Predictions of a model fitted to DFT (not simulated directly).

La3Y2Bi3 in P63/mcm | ML-r2SCAN+rVV10 | (ρλ)_max (worst transport axis) 42.4 ×10⁻¹⁶ Ω m²